Estimates, from a fitted model

# ML-estimated Poisson's ratio
Ti2AlB, 0.20
AlHf5Pt4, 0.35
SrZr0.5Au1.5, 0.33
BrCTi2, 0.22
KDy(WO4)2, 0.32
Mn2SbMo, 0.30
VZr, 0.38
K4NaSn9, 0.29